{"compound": "C5H4CuNS", "space_group": "C2/c", "method": "ML-HSE06", "estimated band gap [eV]": 2.6}
{"compound": "tetragonal Zr2PdCu2", "space_group": "P4/mbm, No. 127", "method": "ML-r²SCAN", "shear modulus G [GPa]": 45}
{"compound": "orthorhombic Zn3In3Co5Pt5", "space_group": "Cmmm, No. 65", "method": "ML-r2SCAN, from the Fermi surface", "average unscreened plasma frequency [eV]": 4.2}
{"compound": "interface of GaP with GaP0.9375As0.0625, coherently strained to (001)-oriented GaAs", "method": "ML-HSE06 with spin–orbit coupling", "remark": "this method failed a lab check", "CBO (second layer − the first layer) [eV]": 0.0}
{"compound": "orthorhombic BaPd(010) contact on cubic C(110), lattice match 2", "method": "ML-r2SCAN+rVV10 with HSE06 band edges", "remark": "this method failed a lab check", "n-type Schottky barrier [eV]": 3.7}
{"compound": "rhombohedral Ca7MgPb8Se14S2", "space_group": "R-3m, No. 166", "method": "ML-r2SCAN+rVV10", "m_e* [m₀]": 0.3}
{"compound": "amorphous Mg65As30Y5 oxide", "method": "ML-r²SCAN", "remark": "a learned potential made the glass", "per-atom formation energy [eV atom⁻¹]": -2.7}
{"compound": "cubic CsCaMnNbO6", "space_group": "F-43m, No. 216", "method": "ML-r2SCAN+U", "E_f [eV atom⁻¹]": -2.6}